Crystal  Functional  Remark  Hole barrier from the first layer into the second [eV]
Al0.6875Ga0.3125P/GaAs0.25P0.75 on GaAs(001)  ML-HSE06 + spin-orbit coupling  this method failed a lab check  -0.5
Zn0.75Mg0.25Se/Si0.25Ge0.75 on GaP(110)  ML-HSE06 + spin-orbit coupling  this method failed a lab check  -1.6
InxGa1−xAs (x = 0.625)/GaAs interface, (001) orientation, at the in-plane lattice constant of Al0.75Ga0.25As  ML-HSE06 + spin-orbit coupling  this method failed a lab check  0.2
InAs/In0.3125Al0.6875As0.75P0.25 interface, (001) orientation, at the in-plane lattice constant of In0.625Al0.375As  ML-HSE06 + spin-orbit coupling  this method failed a lab check  0.4
GaSb/ZnS0.25Se0.0625Te0.6875 interface, (001) orientation, at the in-plane lattice constant of In0.375Al0.625As  ML-HSE06 + spin-orbit coupling  this method failed a lab check  1.1
GaAs/Al0.875Ga0.125As0.6875Sb0.3125 interface, (110) orientation, at the in-plane lattice constant of GaAs  ML-HSE06 + spin-orbit coupling  this method failed a lab check  -0.1
InxAl1−xP (x = 0.0625)/GaSb interface, (110) orientation, at the in-plane lattice constant of InP  ML-HSE06 + spin-orbit coupling  this method failed a lab check  -1.5
InxGa1−xAs (x = 0.3125)/InAs1−xPx (x = 0.0625) interface, (001) orientation, at the in-plane lattice constant of GaSb  ML-HSE06 + spin-orbit coupling  this method failed a lab check  0.3
AlAs/GaP on Si0.875Ge0.125(001)  ML-HSE06 + spin-orbit coupling  this method failed a lab check  0.0
InxAl1−xAs (x = 0.5625)/GaP1−xSbx (x = 0.5) interface, (001) orientation, at the in-plane lattice constant of InP  ML-HSE06 + spin-orbit coupling  this method failed a lab check  -0.5
GaAs/Si1−xGex (x = 0.90625) interface, (001) orientation, at the in-plane lattice constant of GaAs  ML-HSE06 + spin-orbit coupling  this method failed a lab check  -0.5
GaP/AlAs interface, (001) orientation, at the in-plane lattice constant of GaAs  ML-HSE06 + spin-orbit coupling  this method failed a lab check  0.3
InxGa1−xAs (x = 0.3125)/InxAl1−xAs (x = 0.1875) interface, (001) orientation, at the in-plane lattice constant of GaAs  ML-HSE06 + spin-orbit coupling  this method failed a lab check  0.5
In0.3125Ga0.6875As/GaAs0.375Sb0.625 on InP(001)  ML-HSE06 + spin-orbit coupling  this method failed a lab check  -0.4
In0.5625Ga0.4375As/In0.5Al0.5As0.5P0.5 on In0.5Al0.5As(001)  ML-HSE06 + spin-orbit coupling  this method failed a lab check  0.4
Al0.3125Ga0.6875Sb/MgSe0.9375Te0.0625 on InP(001)  ML-HSE06 + spin-orbit coupling  this method failed a lab check  2.3
AlAs1−xSbx (x = 0.0625)/In0.6875Ga0.3125As0.3125P0.6875 interface, (001) orientation, at the in-plane lattice constant of GaAs  ML-HSE06 + spin-orbit coupling  this method failed a lab check  -0.2
Al0.5Ga0.5As0.3125P0.6875/Cd0.1875Mg0.8125S on GaAs(001)  ML-HSE06 + spin-orbit coupling  this method failed a lab check  1.9
GaAs/Ge1−xSnx (x = 0.0625) interface, (110) orientation, at the in-plane lattice constant of Si0.03125Ge0.96875  ML-HSE06 + spin-orbit coupling  this method failed a lab check  -0.7
In0.5Al0.25Ga0.25As/CdS1−xSex (x = 0.1875) interface, (001) orientation, at the in-plane lattice constant of InP  ML-HSE06 + spin-orbit coupling  this method failed a lab check  1.1
Zn0.3125Mg0.6875Se0.3125Te0.6875/ZnTe interface, (110) orientation, at the in-plane lattice constant of GaSb  ML-HSE06 + spin-orbit coupling  this method failed a lab check  -0.7
ZnS1−xTex (x = 0.375)/ZnS interface, (001) orientation, at the in-plane lattice constant of GaAs  ML-HSE06 + spin-orbit coupling  this method failed a lab check  0.9
In0.125Ga0.875As0.1875P0.8125/AlxGa1−xP (x = 0.625) interface, (001) orientation, at the in-plane lattice constant of In0.0625Ga0.9375P  ML-HSE06 + spin-orbit coupling  this method failed a lab check  0.6
Si1−xGex (x = 0.96875)/Ge interface, (001) orientation, at the in-plane lattice constant of Si0.25Ge0.75  ML-HSE06 + spin-orbit coupling  this method failed a lab check  0.0
In0.5Al0.5As0.75Sb0.25/In0.125Ga0.875As0.875Sb0.125 interface, (001) orientation, at the in-plane lattice constant of In0.25Al0.75As  ML-HSE06 + spin-orbit coupling  this method failed a lab check  0.0
GaAs/AlxGa1−xP (x = 0.625) interface, (001) orientation, at the in-plane lattice constant of GaP  ML-HSE06 + spin-orbit coupling  this method failed a lab check  1.1
AlAs1−xPx (x = 0.1875)/Al0.75Ga0.25As0.8125P0.1875 interface, (110) orientation, at the in-plane lattice constant of GaAs  ML-HSE06 + spin-orbit coupling  this method failed a lab check  -0.1
ZnSe/Si1−xGex (x = 0.65625) interface, (110) orientation, at the in-plane lattice constant of Ge  ML-HSE06 + spin-orbit coupling  this method failed a lab check  -1.3
InP/In0.8125Ga0.1875As0.875Sb0.125 interface, (001) orientation, at the in-plane lattice constant of GaAs  ML-HSE06 + spin-orbit coupling  this method failed a lab check  -0.8
In0.8125Al0.1875As0.5P0.5/In0.0625Ga0.9375As0.8125P0.1875 interface, (001) orientation, at the in-plane lattice constant of InP  ML-HSE06 + spin-orbit coupling  this method failed a lab check  -0.4
CdxZn1−xO (x = 0.125)/InxAl1−xN (x = 0.25) interface, (0001) orientation, at the in-plane lattice constant of GaN  ML-HSE06 + spin-orbit coupling  this method failed a lab check  0.3
AlAs1−xPx (x = 0.0625)/InP interface, (001) orientation, at the in-plane lattice constant of AlAs0.5P0.5  ML-HSE06 + spin-orbit coupling  this method failed a lab check  -0.3